| formula | functional | remark | electron barrier [eV] |
|---|---|---|---|
| ML PtSe2 contacted by AuIn2(111) | ML-r²SCAN+rVV10 with HSE06 band edges | this method failed a lab check | 0.8 |